## KRe3Se4Cl2 (space group P-1), Cl vacancy, in the growth that favours it most
ML-r2SCAN+rVV10 with HSE06 band edges results
remark: further charges may be stable
formation energy for EF in the middle of the band gap: 1.2 eV

## Ca4Se3S (space group Pmn21), F on Se's site, in the growth that favours it most
ML-r2SCAN+rVV10 with HSE06 band edges results
remark: further charges may be stable
formation energy for EF in the middle of the band gap: 0.3 eV

## Li3Cu2Al5S10 (space group Pna21, no. 33), S vacancy, in the growth that favours it most
ML-r2SCAN+rVV10 with HSE06 band edges results
remark: further charges may be stable
formation energy for EF in the middle of the band gap: 2.4 eV

## Li2BaAs2 (space group I4/mmm, no. 139), Cu interstitial defect
an ML model of the study of a defect (r2SCAN+rVV10, against HSE06's band edges) results
remark: further charges may be stable
ΔEf of the defect at midgap under optimal growth conditions for its formation: 1.2 eV